ML-r2SCAN gives a (112)-oriented Fe$_4$GdSb$_2$Sn$_4$ surface (I$\bar{4}$2m, No. 121) a hydrogen adsorption energy calculated with the r²SCAN functional of -0.64 eV. ML-BEEF-vdW, on RPBE's structures gives a (211)-oriented Au$_3$Pd$_3$Si$_2$ surface (P4$_2$/mcm, No. 132) an energy of adsorption E$_{ad}$ of nitrogen at the BEEF-vdW level of 0.25 eV. ML-RPBE gives a (100) slab of YCoO$_3$ (yttrium cobaltite) (C2/m, No. 12) a RPBE-calculated adsorption energy E$_{ads}$ for CH$_3$ of 0.79 eV. ML-RPBE gives a (105)-oriented Bi$_2$MoTi$_5$ surface (I4/mmm, No. 139) a DFT-RPBE adsorption energy E$_{ads}$ of H of -1.03 eV. ML-r2SCAN predicts that a (110)-oriented Ga$_3$In$_3$Ni$_2$PtY$_{11}$ surface (P$\bar{4}$, No. 81) has a hydrogen adsorption energy calculated with the r²SCAN functional of -1.09 eV. ML-RPBE predicts that a (121)-oriented AuCdSr surface (Pnma, No. 62) has a DFT-RPBE adsorption energy E$_{ads}$ of O of -0.32 eV. ML-r2SCAN gives a (001)-oriented Al$_7$MgRu$_4$ surface (C2, No. 5) a CO adsorption energy (r2SCAN) of -1.90 eV. ML-RPBE gives a (110)-oriented In$_2$SnSrZn surface (I4mm, No. 107) a DFT-RPBE adsorption energy E$_{ads}$ of N of 0.84 eV. ML-r2SCAN gives a (10$\bar{1}$4)-oriented AlS$_2$Y surface (R$\bar{3}$m, No. 166) a nitrogen adsorption energy calculated with the r²SCAN functional of -0.55 eV. ML-RPBE predicts that the (101) surface of Hf9Sc9Ge15Pt (Ibam) has a DFT-RPBE adsorption energy E$_{ads}$ of C of 1.77 eV. ML-BEEF-vdW, on RPBE's structures predicts that a (001)-oriented FeScSi surface (P4/nmm, No. 129) has an adsorption energy ΔE$_{ads}$ of COOH calculated with the BEEF-vdW functional of -1.40 eV. ML-RPBE predicts that a (0001)-oriented LuS$_4$Ta$_2$ surface (R$\bar{3}$m, No. 166) has a DFT-RPBE adsorption energy E$_{ads}$ of H of 0.43 eV. an ML model of the study of adsorption in HSE06+D4 (starting from r2SCAN's structures) predicts that a (122)-oriented Ce$_3$Mo$_3$Pt$_4$ surface (Amm2, No. 38) has a CO adsorption energy (HSE06+D4) of -2.60 eV. ML-RPBE gives a (100)-oriented CuRh$_2$Se$_4$ surface (Fd$\bar{3}$m, No. 227) a RPBE-calculated adsorption energy E$_{ads}$ for CO of -1.02 eV. an ML model of the study of adsorption in HSE06+D4 (starting from r2SCAN's structures) gives a (110) slab of MgSiP$_2$ (magnesium silicon phosphide) (I$\bar{4}$2d, No. 122) an adsorption energy ΔE_H calculated with HSE06+D4 of -0.03 eV. ML-RPBE predicts that a (010)-oriented Ga$_3$NiYb$_2$ surface (Cm, No. 8) has a DFT-RPBE adsorption energy E$_{ads}$ of O of -1.63 eV.